# Properties predicted by machine learning for materials that may not exist (not simulated directly)

1. Tl3TaO4 in Imm2, (015) surface: ML-r²SCAN ionization energy 5.49 eV
2. V7W in R-3m, (0001) surface: ML-r²SCAN work function 3.78 eV
3. FrK2Na9Ca3F13 in Im-3: ML-HSE estimated bandgap 0.00 eV
4. VZn3 on Si(111): ML-r²SCAN with HSE06 band edges (remark: this method failed a lab check) E<sub>c</sub> − E<sub>F</sub> at the interface 0.52 eV